A fitted model's guesses for real and hypothetical materials.

formula, symmetry, theory, elastic constant C44 [GPa]
barium iron plutonium selenide (Ba₂FePuSe₅), #62, ML-r²SCAN+rVV10, 22.9
Rh₂PdNi₁₈FeAl₂, #123, ML-r2SCAN, 131.4
Zn4Si2Bi3Sb3, P1, ML-r²SCAN+rVV10, 29.1
strontium yttrium selenide (Sr₃YSe₄), #65, ML-r²SCAN+rVV10, 36.4